Surrogate-model predictions

* η′-Cu<sub>6</sub>Sn<sub>5</sub>(001) on top of FeB-type ZrGe(010): ML-r2SCAN+rVV10 work of separation per unit area 2.29 J/m2
* hexagonal Zr<sub>5</sub>Al<sub>3</sub>C(10-10) on top of hexagonal La(0001): ML-r2SCAN+rVV10 work of separation per unit area 2.43 J/m2
* tetragonal K<sub>2</sub>PdCl<sub>4</sub>(201) on top of cuprite Cu<sub>2</sub>O(110): ML-r2SCAN+rVV10 work of separation per unit area 0.62 J/m2
* tetragonal CdZnTe<sub>2</sub>(112) [zincblende (110)] on top of rhombohedral RbNdS<sub>2</sub>(10-14): ML-r2SCAN+rVV10 work of separation per unit area 0.39 J/m2
* P4/mcc TaTe4(100) on I41/a HfGeO4(112): ML-r2SCAN+rVV10 (remark: this method failed a lab check: work of separation) work of separation per unit area 0.48 J/m2
* Fm-3m InTe(111) on P21/c Ba2TiO4(001): ML-r2SCAN+rVV10 (remark: this method failed a lab check: work of separation) work of separation per unit area 0.47 J/m2
* P6/mmm YCo5(0001) on Pm-3m TmAu(111): ML-r2SCAN+rVV10 work of separation per unit area 3.79 J/m2
* Cd(0001) on Ti-ended Ti5Si3(10−11) (Mn5Si3 structure): ML-r2SCAN+rVV10 (remark: this method has passed no lab check, and failed one on pairs that react) interface separation energy 2.12 J/m2
* cubic YNiBi(110) on top of double perovskite Ca<sub>3</sub>WO<sub>6</sub>(010): ML-r2SCAN+rVV10 work of separation per unit area 1.26 J/m2
* cubic YZn(110) on top of scheelite-type CaZnF<sub>4</sub>(001): ML-r2SCAN+rVV10 (remark: this method failed a lab check: work of separation) work of separation per unit area 1.83 J/m2
* P63/mmc AuSn(10-10) on Cmcm TaB(010): ML-r2SCAN+rVV10 work of separation per unit area 3.25 J/m2
* P-6m2 WC(10-10) on P42/mnm MgTa2O6(100): ML-r2SCAN+rVV10 (remark: this method failed a lab check: work of separation) work of separation per unit area 0.87 J/m2
* MAX-phase Zr<sub>2</sub>InN(0001) on top of delafossite PtCoO<sub>2</sub>(01-12): ML-r2SCAN+rVV10 work of separation per unit area 4.45 J/m2
* hexagonal Zr<sub>5</sub>Si<sub>3</sub>(10-10) on top of orthorhombic CoAsS(100): ML-r2SCAN+rVV10 (remark: this method failed a lab check: work of separation) work of separation per unit area 3 J/m2
* cubic HoTe(100) on top of hexagonal BaAgP(10-12): ML-r2SCAN+rVV10 (remark: this method failed a lab check: work of separation) work of separation per unit area 0.95 J/m2
* trigonal HfS<sub>2</sub>(0001) on top of wurtz-stannite Cu<sub>2</sub>MgSiS<sub>4</sub>(010): ML-r2SCAN+rVV10 work of separation per unit area 0.31 J/m2